Estimated by a model fitted to DFT

Calculations on hexagonal Re(10$\bar{1}$0) on a hexagonal BeO(0001)A substrate with ML-r2SCAN+rVV10 (remark: this method failed a lab check: work of separation) yield a work of separation per unit area of 2.61 J m-2. With ML-r2SCAN+rVV10, we obtain for cubic C(100) on an orthorhombic CdP$_2$(010) substrate a work of separation per unit area of 2.39 J m-2.